1. Ga4Ni2At9Br3Cl4 (P2): ML-r²SCAN+U+rVV10 mh* 1.46 m₀
2. B2PuSi2 (I4/mmm), (103) slab: ML-RPBE H adsorption energy (RPBE) -0.28 eV
3. Al2Ba8In6O15S5 (C2/c): ML-r²SCAN+rVV10 CBM effective mass 0.41 m₀
4. LaFe7O12 (C2/c), Mg on La's site: ML-r²SCAN with HSE06 band edges (remark: further charges may be stable) ε(0/1-) − Ev 0.58 eV
5. paralstonite Ba0.5Ca0.5CO3, P-for-O substitution, in the growth that favours it most: ML-r²SCAN with HSE06 band edges (remark: further charges may be stable) energy of defect formation with the Fermi level at the gap centre 4.23 eV
6. AlO9PSiY2 (C2/c): ML-HSE06 (remark: without LO-TO splitting) ω_max(Γ) 1113 1/cm
7. Ag2GeS4Sr (I-42m): ML-r2SCAN low-frequency dielectric constant 11.8
8. Li2V3O8 (C2/m): ML-r²SCAN+U (remark: without LO-TO splitting) ω_max(Γ) 841 1/cm
9. NiHfTeO6 (P-31c), (10-10) surface: ML-r²SCAN+U+rVV10 ionisation energy 6.92 eV
10. ordered CdSiAs1.5P0.5 (C2): ML-QSGW estimated band gap 2.04 eV
11. IrMgSi (Pnma), (111) slab: ML-r2SCAN work function φ 4.00 eV
12. ordered In0.75Ga0.25 (P6_3/mmc): ML-r²SCAN, quasi-harmonic to first order direction-averaged linear expansion coefficient αL(300 K) computed with the r2SCAN functional 24.3 ×10⁻⁶ K⁻¹
13. Zn0.3125Mg0.6875Te/CdSe0.125Te0.875 on GaSb(001): ML-HSE06 + spin-orbit coupling (remark: this method failed a lab check) valence band step from the second layer to the first layer -0.50 eV
14. CoMn2O12SnSr4 (Cm): ML-r²SCAN+U estimated band gap 0.09 eV
15. a-Ba–Y–Se (73 at.% Ba, 20 at.% Y and 7 at.% Se): ML-r²SCAN with HSE06's shift (remark: a learned potential made the glass; this method failed a lab check) estimated optical band gap Eg from the Tauc plot 2.08 eV
16. Ba3As4 (Fdd2): ML-r²SCAN+rVV10 K0 36.4 GPa
17. HfLi4Te4 (I-42m), Hf-site vacancy: ML-r²SCAN+rVV10 with HSE06 band edges (remark: further charges may be stable) ε(0/1-) − Ev 1.59 eV
18. MoNZr (P4/nmm), (100) slab: ML-RPBE CO adsorption energy (RPBE) -2.13 eV
19. BNi2Zn (C2/m): ML-r2SCAN bulk resistivity at room temperature 15.6 μΩ cm
20. Hf16SnY15 (Cmm2): ML-r2SCAN estimated band gap 0.00 eV
21. a-Si-Al-O-N (cation ratio Si:Al = 62:38, N/(N+O) = 0.21): an ML model of a learned potential ρ 2.62 g/cm3
22. BiNa2S4Sb (P-1), S-on-Sb antisite: ML-r²SCAN+rVV10 with HSE06 band edges (remark: further charges may be stable) ε(0/1-) − Ev 0.64 eV
23. a-HfKLaOx (Hf:K:La = 73:15:12): ML-r²SCAN with HSE06's shift (remark: a learned potential made the glass; this method failed a lab check) estimated optical band gap Eg from the Tauc plot 5.50 eV
24. Fe8SnTe3 (Fm-3m), (211) surface: ML-r2SCAN work function φ 4.28 eV